ML-r2SCAN+rVV10 with HSE06 band edges gives a sulfur vacancy in K3Po2TeS4 in P-1 (remark: further charges may be stable) an ε(0/-) − Ev of 0.89 eV.
ML-r2SCAN+rVV10 with HSE06 band edges predicts that substitutional zinc on the tellurium site in Li6MgHg2Ge3Te12 in Cm (remark: further charges may be stable) has an ε(0/-) − Ev of 1.24 eV.
ML-HSE06 gives strontium on the scandium site in SrSc2Te4 in Pnma (remark: further charges may be stable) an ε(0/-) − Ev of 0.02 eV.
ML-r2SCAN with HSE06 band edges predicts that substitutional aluminum on the silicon site in Si2(CN2)N2 in Aea2 (remark: further charges may be stable) has an ε(0/-) − Ev of 1.27 eV.
ML-r2SCAN with HSE06 band edges predicts that substitutional antimony on the tin site in SrSnS3 in Pnma (remark: further charges may be stable) has an ε(0/-) − Ev of 1.13 eV.
ML-r2SCAN with HSE06 band edges gives copper on the indium site in Cu2MgIn2S5 in I-42d (remark: further charges may be stable) an ε(0/-) − Ev of 0.64 eV.
ML-HSE06 gives a cerium vacancy in CeCuOTe in P21/m (remark: further charges may be stable) an ε(0/-) − Ev of 0.38 eV.
ML-r2SCAN with HSE06 band edges predicts that a phosphorus vacancy in CuCrP2Se6 in C2 (remark: further charges may be stable) has an ε(0/-) − Ev of 0.85 eV.